Machine-learning estimates, not calculations

Crystal, Symmetry, System, Theory, Remark, Result
LiTaO3, R3c, "migration of interstitial Al, rhombohedral, charge +1", estimated r2SCAN, -, hopping barrier for long-range diffusion 1.47 eV
diamond-cubic Ge, Fd-3m, first-neighbour pair formed by C on the Ge sublattice and an extra Be atom between lattice sites, surrogate HSE06, -, pair binding energy at total charge 0 0.95 eV
β-Si3N4, P63/m, B_Si-Ga_Si pair, estimated HSE06, -, "complex binding energy, B_Si(0) + Ga_Si(-1) → B_Si–Ga_Si(-1) 0.31 eV"
β-Ga2O3, -, substitutional C on the O site adjacent to the Ga vacancy, estimated HSE06, shallow levels aren't counted, energy of the +3/+1 transition above the valence band top 2.51 eV
WSe2, P63/mmc, "B(i) with charge -1, bulk 2H", ML-estimated r2SCAN, -, rate-limiting migration barrier 1.25 eV
ZrO2, -, "+1 state of Na(i), tetragonal", surrogate HSE06, -, migration barrier 1.94 eV
α-Al2O3, -, "nearest-neighbor pair of an extra, interstitial Al atom and P at an Al site", surrogate HSE06, shallow levels aren't counted, 0/-1 transition level relative to the CBM (downward) 2.05 eV
α-quartz SiO2, -, diffusing Ga interstitials in the -1 charge state, estimated HSE06, -, migration barrier 0.77 eV
GaAs, -, "vacancy-assisted Si on As sites (with V_As) [0], zinc-blende", ML-predicted r2SCAN, -, diffusion barrier 2.57 eV
2H-MoS2, -, Si on Mo's site next to interstitial Co, ML-HSE06, -, equilibrium binding energy at the valence band's top 0.46 eV
SiC, P63mc, "indium migration by the interstitial mechanism, 4H, charge +3", ML-r2SCAN, -, kinetic barrier to long-range diffusion 2.28 eV
CuAu-I ordered InGaAs2, -, "As on Ga's site next to interstitial Cl, an ordered alloy", ML-predicted HSE06, shallow levels aren't counted, transition level above valence band (+1/0) 0.6 eV
rutile GeO2, -, substitutional Mg on the Ge site next to a single Li atom replacing Ge, surrogate HSE06, -, pair binding energy (Li_Ge(-3) + Mg_Ge(-2) → Li_Ge–Mg_Ge(-5)) -2.28 eV
cubic BN, -, interstitially diffusing Cr with charge +2, ML-predicted r2SCAN, -, hopping barrier for long-range diffusion 2.44 eV
HfO2, Pca21, "As on Hf's site next to interstitial vanadium (V, which isn't a vacancy)", ML-estimated HSE06 hybrid DFT, shallow levels aren't counted, transition level above valence band (+2/+1) 2.96 eV
hexagonal La2O3, -, 1NN complex of one C atom in place of a host O atom with N substituting for O, surrogate HSE06, -, association energy for C_O(0) + N_O(-1) → C_O–N_O(-1) 0.95 eV